Estimated by a model fitted to DFT

diamond, Si on C's site next to Sn on C's site by ML-predicted HSE06 -> complex binding energy for total charge +1 -2 eV
zinc-blende GaP, Fe substituting for Ga and substitutional Mo on the Ga site on neighbouring sites by ML-predicted HSE06 -> equilibrium binding energy at the conduction band's bottom -0.17 eV
diamond-cubic Ge, cobalt in place of one germanium atom paired with a nitrogen atom at an interstitial site by estimated HSE06 -> energy gain upon Co_Ge(0) + N_i(0) → Co_Ge–N_i(0) 1.12 eV
bixbyite In2O3 (space group Ia-3), W_In-V_O complex by surrogate HSE06 -> binding energy, neutral complex from neutral partners 0.15 eV
silicon, interstitial Cl next to interstitial Cu by ML-estimated HSE06 -> fixed-charge binding energy for Cl_i(+1) + Cu_i(0) → Cl_i–Cu_i(+1) 0.51 eV
2H-MoS2 (space group P63/mmc), Sr on the Mo sublattice next to interstitial C by ML-estimated HSE06 -> binding energy of the -1 complex 1.42 eV
SiGe, ordered as zinc blende (the real alloy is random), Sn substituting for Si directly beside B occupying one Ge site by ML-predicted HSE06 -> binding energy with pair and constituents neutral 0.2 eV
crystalline InGaZnO4, with Ga and Zn ordered in rows, As_O substitutional defect and a single Sn atom replacing Ga side by side by ML-predicted HSE06 -> binding energy for E_F pinned at the conduction band's bottom 0.66 eV